# Neural-network predictions for real and hypothetical materials (not calculations)

a-Si-Na-O (cation ratio Si:Na = 98:2)
functional: ML-r²SCAN+rVV10
remark: a learned potential made the glass
ΔE_f: -2.97 eV per atom

a-Se-Si-S (10 at.% Si and 6 at.% S, balance Se)
functional: ML-r²SCAN+rVV10
remark: a learned potential made the glass
ΔE_f: -0.05 eV per atom

a-Ti-Ba-La-O (cation ratio Ti:Ba:La = 36:35:29)
functional: ML-r²SCAN+rVV10
remark: a learned potential made the glass
ΔE_f: -3.45 eV per atom

a-Te-Se-Sc (35 at.% Se and 25 at.% Sc, balance Te)
functional: ML-r²SCAN+rVV10
remark: a learned potential made the glass
ΔE_f: -0.73 eV per atom

a-Ta-Y-Al-O (cation ratio Ta:Y:Al = 64:26:10)
functional: ML-r²SCAN+rVV10
remark: a learned potential made the glass
ΔE_f: -3.26 eV per atom

amorphous Si43Mg41Al16 oxide
functional: ML-r²SCAN+rVV10
remark: a learned potential made the glass
ΔE_f: -3.02 eV per atom

amorphous Co66Zr26B8
functional: ML-r2SCAN
remark: a learned potential made the glass
ΔE_f: -0.09 eV per atom

amorphous Si76Y19Zr5 oxide
functional: ML-r²SCAN+rVV10
remark: a learned potential made the glass
ΔE_f: -3.15 eV per atom

a-Te-La-O (cation ratio Te:La = 78:22)
functional: ML-r²SCAN+rVV10
remark: a learned potential made the glass
ΔE_f: -1.66 eV per atom

a-Al35.8Sc7.3O41.6N15.4
functional: ML-r²SCAN+rVV10
remark: a learned potential made the glass
ΔE_f: -2.76 eV per atom

a-Bi-Ta-Ti-O (cation ratio Bi:Ta:Ti = 57:29:14)
functional: ML-r²SCAN+rVV10
remark: a learned potential made the glass
ΔE_f: -2.24 eV per atom

amorphous Zn71Sn16In8Ge5 oxide
functional: ML-r²SCAN+rVV10
remark: a learned potential made the glass
ΔE_f: -1.63 eV per atom

a-Hf-Zr-Al-O (cation ratio Hf:Zr:Al = 48:43:9)
functional: ML-r²SCAN+rVV10
remark: a learned potential made the glass
ΔE_f: -3.66 eV per atom

a-In-Sn-Ge-O (cation ratio In:Sn:Ge = 39:36:25)
functional: ML-r²SCAN+rVV10
remark: a learned potential made the glass
ΔE_f: -1.76 eV per atom

amorphous Hf67Y24Co9 oxynitride with 50% N
functional: ML-r²SCAN+rVV10
remark: a learned potential made the glass
ΔE_f: -2.62 eV per atom

a-Sn-Sr-O (cation ratio Sn:Sr = 68:32)
functional: ML-r²SCAN+rVV10
remark: a learned potential made the glass
ΔE_f: -2.13 eV per atom

Sn-Si metallic glass (26 at.% Si, balance Sn)
functional: ML-r2SCAN
remark: a learned potential made the glass
ΔE_f: 0.24 eV per atom

a-Te-Ag-Ga (25 at.% Ag and 10 at.% Ga, balance Te)
functional: ML-r²SCAN+rVV10
remark: a learned potential made the glass
ΔE_f: -0.03 eV per atom

amorphous In4Te96
functional: ML-r²SCAN+rVV10
remark: a learned potential made the glass
ΔE_f: 0.09 eV per atom

a-Si-Ga-Hf-O (cation ratio Si:Ga:Hf = 49:33:18)
functional: ML-r²SCAN+rVV10
remark: a learned potential made the glass
ΔE_f: -2.78 eV per atom

Ni-Zr metallic glass (16 at.% Zr, balance Ni)
functional: ML-r2SCAN
remark: a learned potential made the glass
ΔE_f: -0.16 eV per atom

a-Al-Ge-In-O (cation ratio Al:Ge:In = 68:22:10)
functional: ML-r²SCAN+rVV10
remark: a learned potential made the glass
ΔE_f: -2.70 eV per atom

amorphous Nb64Al21Ni15 oxide
functional: ML-r²SCAN+rVV10
remark: a learned potential made the glass
ΔE_f: -2.81 eV per atom

a-Al-N (15 at.% N, balance Al)
functional: ML-r2SCAN
remark: a learned potential made the glass
ΔE_f: -0.22 eV per atom

amorphous In58Ba21Y21 oxide
functional: ML-r²SCAN+rVV10
remark: a learned potential made the glass
ΔE_f: -2.44 eV per atom

Co-Si-Mg metallic glass (33 at.% Si and 16 at.% Mg, balance Co)
functional: ML-r2SCAN
remark: a learned potential made the glass
ΔE_f: -0.19 eV per atom

a-Si0.341C0.386N0.273:H (56 at.% H, 2.007 g/cc)
functional: ML-r²SCAN+rVV10
remark: a learned potential made the glass
ΔE_f: -0.29 eV per atom

a-Li-Se-S (43 at.% Se and 13 at.% S, balance Li)
functional: ML-r²SCAN+rVV10
remark: a learned potential made the glass
ΔE_f: -0.73 eV per atom

a-Si-Ta-O (cation ratio Si:Ta = 60:40)
functional: ML-r²SCAN+rVV10
remark: a learned potential made the glass
ΔE_f: -2.98 eV per atom

a-Mg-Te-O (cation ratio Mg:Te = 73:27)
functional: ML-r²SCAN+rVV10
remark: a learned potential made the glass
ΔE_f: -2.34 eV per atom

amorphous Zn59In26As15 oxide
functional: ML-r²SCAN+rVV10
remark: a learned potential made the glass
ΔE_f: -1.67 eV per atom

a-Hf-Mg-Zr-Si-O (cation ratio Hf:Mg:Zr:Si = 33:32:25:10)
functional: ML-r²SCAN+rVV10
remark: a learned potential made the glass
ΔE_f: -3.43 eV per atom